ML-r2SCAN predicts that SmEr3S6 (P21/m) (at 300 K) has a lattice thermal conductivity in 100 nm grains of 2.27 W/(m K).
ML-r2SCAN gives NbO(AsO4) (Pna21) (at 300 K) a lattice thermal conductivity in 100 nm grains of 1.98 W/(m K).